PbSe4Sr3 (space group R-3m, rhombohedral) was studied in ML-r²SCAN, where its estimated minimum direct band gap equals 2.5 eV.
C6H6NaClN4O4 (space group P-1, triclinic) was studied in ML-HSE06, where its estimated minimum direct band gap equals 4.0 eV.
Cr3F14Na5 (space group P2_1, monoclinic) was studied in ML-r2SCAN+U, where its estimated minimum direct band gap equals 3.6 eV.
Within ML-HSE06, O6Sc2Sr3 (space group Pbam, orthorhombic) is found to have an estimated minimum direct band gap of 4.5 eV.
Within ML-r2SCAN+rVV10, C2H4N8O2Zn (space group C2/c) is found to have an estimated minimum direct band gap of 4.5 eV.
BeCs2SiTe4 (space group I-42m, tetragonal) was studied in ML-r2SCAN+rVV10, where its estimated minimum direct band gap equals 1.6 eV.
CrLaN3 (space group Cm, monoclinic) was studied in ML-r²SCAN, where its estimated minimum direct band gap equals 1.3 eV.
Within ML-r²SCAN, AcCuO4Tl (space group P2_1/m, monoclinic) is found to have an estimated minimum direct band gap of 0.8 eV.
Within ML-r²SCAN, CdF6PbRb2 (space group Amm2, orthorhombic) is found to have an estimated minimum direct band gap of 4.8 eV.
Within ML-HSE06, AlBi3O6 (space group Cmc2_1, orthorhombic) is found to have an estimated minimum direct band gap of 3.8 eV.
C13H11FO3 (space group P2_1, monoclinic) was studied in ML-HSE06, where its estimated minimum direct band gap equals 4.1 eV.
Within ML-r2SCAN+rVV10, SrCu2Te2 (space group P-3m1) is found to have an estimated minimum direct band gap of 1.3 eV.
Within ML-r2SCAN+U, Ba4Ca6Mn3O28V6 (space group P2_1/c, monoclinic) is found to have an estimated minimum direct band gap of 2.1 eV.
SnCrO4 (space group C2/m) was studied in ML-r2SCAN+U, where its estimated minimum direct band gap equals 0.5 eV.
Within ML-HSE06, Cr3K2Li18O22Se (space group P-1, triclinic) is found to have an estimated minimum direct band gap of 3.3 eV.
AuHfO9Rb2Tm2Y (space group P-1, triclinic) was studied in ML-r²SCAN (remark: 4f levels left out), where its estimated minimum direct band gap equals 2.5 eV.